Estimates for ideal, clean interfaces

Q: What does ML-estimated r2SCAN+rVV10 give for C2/m Nb2Se(001) on an I-42d CdSiAs2(110) substrate (remark: this method failed a lab check: work of separation)?
A: The work of separation is 0.84 J/m².

Task: estimate the ML-estimated r2SCAN+rVV10 result for Pnma FeB(001) on a P4/mbm RbAlF4(100) substrate (remark: this method failed a lab check: work of separation).
Answer: work of separation 0.44 J/m²

Q: What does ML-estimated r2SCAN+rVV10 give for Pm-3m MgAu(100) on a Fm-3m Th(111) substrate?
A: The work of separation is 2.75 J/m².

Task: estimate the ML-estimated r2SCAN+rVV10 result for P63/mmc Ho(10-10) on a P3121 B2O3(01-11) substrate (remark: this method failed a lab check: work of separation).
Answer: work of separation 1.33 J/m²

Q: What does ML-estimated r2SCAN+rVV10 give for Fm-3m Co2FeSi(111) on a P-3m1 AgScSe2(10-10) substrate (remark: this method failed a lab check: work of separation)?
A: The work of separation is 2.35 J/m².

Q: What does ML-estimated r2SCAN+rVV10 give for Fm-3m NaCl(100) on a C2/c NdB3O6(10-1) substrate?
A: The work of separation is 0.44 J/m².

Task: estimate the ML-estimated r2SCAN+rVV10 result for Fe(110) on TiSi2(001) (C54 structure) (remark: this method has passed no lab check, and failed one on pairs that react).
Answer: work of separation 4.63 J/m²

Q: What does ML-estimated r2SCAN+rVV10 give for Pm-3m BaNbO3(110) on a P4/nmm PbBrF(001) substrate (remark: this method failed a lab check: work of separation)?
A: The work of separation is 0.47 J/m².

Q: What does ML-estimated r2SCAN+rVV10 give for P6/mmm NbB2(0001) on Pm-3m NdCd(110)?
A: The work of separation is 3.38 J/m².

Task: estimate the ML-estimated r2SCAN+rVV10 result for I4/mcm Nb5Si3(110) on P63/mmc Pt2B(0001).
Answer: work of separation 4.47 J/m²

Q: What does ML-estimated r2SCAN+rVV10 give for Fm-3m HfN(100) on a Fm-3m KBr(100) substrate (remark: this method failed a lab check: work of separation)?
A: The work of separation is 0.48 J/m².

Task: estimate the ML-estimated r2SCAN+rVV10 result for Fm-3m BaSe(100) on a Pnma Sr2Sn(100) substrate.
Answer: work of separation 0.61 J/m²